Output of a DFT surrogate for possibly hypothetical materials (not first-principles results).

crystal & symmetry & case & theory & remark & result \\
\hline
MoB/GaP(001) & - & - & ML-r2SCAN meta-GGA & - & interface energy 1.78 J/m² \\
RuBe$_3$Y$_2$Ge$_4$ & P$\bar{4}$m2, tetragonal & - & ML-r2SCAN meta-GGA & - & shear modulus 57 GPa \\
amorphous Ge0.6Hf0.4O1.22N0.52 on 4H-SiC & - & - & ML-r²SCAN with hybrid band edges & a learned potential made the glass; this method failed a lab check & electron barrier 0.21 eV \\
Cs2HfSe2S & C2/m & (11-1) surface & ML-r²SCAN+rVV10 & - & ionization energy 4.41 eV \\